## Al(111) on CaWO4(001) (scheelite structure)
ML-r2SCAN+rVV10 with HSE06 band edges results
n-type SBH: 0.8 eV

## Os(0001) on Sc2O3(110) (bixbyite structure)
ML-r2SCAN+rVV10 with HSE06 band edges results
n-type SBH: 2.4 eV

## Au(001)/spinel-type MgAl2O4(001) stack
ML-r2SCAN+rVV10 with HSE06 band edges results
n-type SBH: 3.8 eV

## Co(0001)/orthorhombic perovskite-type NaTaO3(001) stack
ML-r2SCAN+rVV10 with HSE06 band edges results
n-type SBH: 0.3 eV

## Co(0001)/HfO2(001) (baddeleyite type) stack
ML-r2SCAN+rVV10 with HSE06 band edges results
n-type SBH: 1.8 eV

## Os(0001)/Sr-terminated orthorhombic perovskite-type SrSnO3(010) stack
ML-r2SCAN+rVV10 with HSE06 band edges results
n-type SBH: 0.5 eV

## Co(0001)/scheelite-type CaWO4(001) stack
ML-r2SCAN+rVV10 with HSE06 band edges results
n-type SBH: 1.4 eV

## Sb(0001)/delafossite-type CuAlO2(01−12) stack
ML-r2SCAN+rVV10 with HSE06 band edges results
n-type SBH: 1.9 eV

## Sr(111)/C(110) (diamond type) stack
ML-r2SCAN+rVV10 with HSE06 band edges results
n-type SBH: 4.0 eV

## CuZn(110) on KTaO3(110) (cubic perovskite structure)
ML-r2SCAN+rVV10 with HSE06 band edges results
n-type SBH: -0.3 eV

## Sb(0001)/ilmenite-type MgTiO3(0001) stack
ML-r2SCAN+rVV10 with HSE06 band edges results
n-type SBH: 3.0 eV

## Ta(110)/thortveitite-type Y2Si2O7(110) stack
ML-r2SCAN+rVV10 with HSE06 band edges results
n-type SBH: 1.8 eV

## W(110)/lithium niobate-type LiTaO3(10−10) stack
ML-r2SCAN+rVV10 with HSE06 band edges results
n-type SBH: 1.0 eV

## Tl(0001)/Sn-terminated orthorhombic perovskite-type CaSnO3(010) stack
ML-r2SCAN+rVV10 with HSE06 band edges results
n-type SBH: 1.1 eV

## Pb(001)/orthorhombic perovskite-type CaSnO3(001) stack
ML-r2SCAN+rVV10 with HSE06 band edges results
n-type SBH: 0.7 eV

## Ba(110) on AlF3(01−12) (rhombohedral trifluoride structure)
ML-r2SCAN+rVV10 with HSE06 band edges results
n-type SBH: 1.8 eV

## Pd(001)/Al-terminated γ-LiAlO2-type LiAlO2(101) stack
ML-r2SCAN+rVV10 with HSE06 band edges results
n-type SBH: 3.7 eV

## Tl(0001)/litharge-type PbO(001) stack
ML-r2SCAN+rVV10 with HSE06 band edges results
n-type SBH: 0.6 eV

## TiN(001)/ilmenite-type MgTiO3(0001) stack
ML-r2SCAN+rVV10 with HSE06 band edges results
n-type SBH: 0.7 eV

## Pt(001) on Li3PO4(010) (lithiophosphate structure)
ML-r2SCAN+rVV10 with HSE06 band edges results
n-type SBH: 4.9 eV

## Co(0001) on SnO(001) (litharge structure)
ML-r2SCAN+rVV10 with HSE06 band edges results
n-type SBH: -0.3 eV

## Cu(111)/orthorhombic perovskite-type LaScO3(100) stack
ML-r2SCAN+rVV10 with HSE06 band edges results
n-type SBH: 2.4 eV

## Ir(001)/antifluorite-type Li2O(110) stack
ML-r2SCAN+rVV10 with HSE06 band edges results
n-type SBH: 3.8 eV

## Ir(111)/scheelite-type SrMoO4(001) stack
ML-r2SCAN+rVV10 with HSE06 band edges results
n-type SBH: 1.4 eV